Formula	Functional	Remark	Electron barrier from the first layer into the second [eV]
LaLuO3/Sr0.5Pb0.5Zr0.5Ge0.5O3 heterojunction, (001) orientation, at the in-plane lattice constant of NdScO3	an ML model of a dielectric-dependent hybrid+SOC	this method failed a lab check	-2.16
β-Al0.5In0.25Ga1.25O3/β-Al1.25In0.25Ga0.5O3 heterojunction, (001) orientation, at the in-plane lattice constant of β-Ga2O3	an ML model of a dielectric-dependent hybrid+SOC	this method failed a lab check	0.47
YGaO3/PbSnO3 heterojunction, (001) orientation, at the in-plane lattice constant of YAl0.5Sc0.5O3	an ML model of a dielectric-dependent hybrid+SOC	this method failed a lab check	-2.10
CaSnO3/CaHfO3 heterojunction, (001) orientation, at the in-plane lattice constant of La0.5Bi0.5Al0.25In0.75O3	an ML model of a dielectric-dependent hybrid+SOC	this method failed a lab check	2.27
Sr0.5Ca0.5SnO3/SrTiO3 on Ba0.5Pb0.5Hf0.75Sn0.25O3(001)	an ML model of a dielectric-dependent hybrid+SOC	this method failed a lab check	0.02
SrZr0.25Ti0.75O3/LaScO3 heterojunction, (001) orientation, at the in-plane lattice constant of AgTaO3	an ML model of a dielectric-dependent hybrid+SOC	this method failed a lab check	2.56
BaSn0.25Ti0.75O3/SrSn0.5Ti0.5O3 heterojunction, (001) orientation, at the in-plane lattice constant of Ca0.5Pb0.5HfO3	an ML model of a dielectric-dependent hybrid+SOC	this method failed a lab check	1.28
β-Al1.25In0.25Ga0.5O3/β-Al1.5Ga0.5O3 on β-Al0.5Ga1.5O3(001)	an ML model of a dielectric-dependent hybrid+SOC	this method failed a lab check	0.65
LaScO3/SrHf0.75Sn0.25O3 heterojunction, (001) orientation, at the in-plane lattice constant of SrTiO3	an ML model of a dielectric-dependent hybrid+SOC	this method failed a lab check	-0.09
β-AlIn0.25Ga0.75O3/β-Al0.75In0.5Ga0.75O3 heterojunction, (−201) orientation, at the in-plane lattice constant of β-Al0.25Ga1.75O3	an ML model of a dielectric-dependent hybrid+SOC	this method failed a lab check	-0.45
SrZrO3/NaTaO3 heterojunction, (001) orientation, at the in-plane lattice constant of BiScO3	an ML model of a dielectric-dependent hybrid+SOC	this method failed a lab check	-1.50
β-Al1.25In0.25Ga0.5O3/β-Al1.5Ga0.5O3 heterojunction, (−201) orientation, at the in-plane lattice constant of β-Ga2O3	an ML model of a dielectric-dependent hybrid+SOC	this method failed a lab check	0.41
LaSc0.75In0.25O3/BiInO3 heterojunction, (001) orientation, at the in-plane lattice constant of SrHfO3	an ML model of a dielectric-dependent hybrid+SOC	this method failed a lab check	-2.09
β-Ga2O3/β-Al1.25In0.5Ga0.25O3 on β-Al0.25Ga1.75O3(−201)	an ML model of a dielectric-dependent hybrid+SOC	this method failed a lab check	0.60
PbZr0.75Ge0.25O3/La0.5Y0.5LuO3 on LSAT(001)	an ML model of a dielectric-dependent hybrid+SOC	this method failed a lab check	3.23
PbSn0.5Ti0.5O3/KNbO3 heterojunction, (001) orientation, at the in-plane lattice constant of CaTiO3	an ML model of a dielectric-dependent hybrid+SOC	this method failed a lab check	-1.07
β-Al0.75Ga1.25O3/β-Al0.75In0.25GaO3 heterojunction, (001) orientation, at the in-plane lattice constant of β-Al0.75Ga1.25O3	an ML model of a dielectric-dependent hybrid+SOC	this method failed a lab check	-0.26
β-Al1.5In0.5O3/β-Al0.25In0.25Ga1.5O3 heterojunction, (001) orientation, at the in-plane lattice constant of β-Al0.5Ga1.5O3	an ML model of a dielectric-dependent hybrid+SOC	this method failed a lab check	-0.78
K0.5Ag0.5TaO3/Ba0.5Sr0.5TiO3 heterojunction, (001) orientation, at the in-plane lattice constant of LaAl0.75Sc0.25O3	an ML model of a dielectric-dependent hybrid+SOC	this method failed a lab check	-0.14
AgTa0.75Nb0.25O3/Ba0.5Sr0.5TiO3 heterojunction, (001) orientation, at the in-plane lattice constant of SrSnO3	an ML model of a dielectric-dependent hybrid+SOC	this method failed a lab check	0.01
La0.5Y0.5Al0.5Sc0.5O3/NaTa0.75Nb0.25O3 heterojunction, (001) orientation, at the in-plane lattice constant of NaTa0.75Nb0.25O3	an ML model of a dielectric-dependent hybrid+SOC	this method failed a lab check	-2.75
KTaO3/LaScO3 heterojunction, (001) orientation, at the in-plane lattice constant of SrZrO3	an ML model of a dielectric-dependent hybrid+SOC	this method failed a lab check	2.43
KTaO3/BaTi0.75Ge0.25O3 heterojunction, (001) orientation, at the in-plane lattice constant of Ba0.5Pb0.5Zr0.5Ti0.5O3	an ML model of a dielectric-dependent hybrid+SOC	this method failed a lab check	-0.23
NaSbO3/NaTaO3 heterojunction, (001) orientation, at the in-plane lattice constant of BiAl0.75Ga0.25O3	an ML model of a dielectric-dependent hybrid+SOC	this method failed a lab check	1.13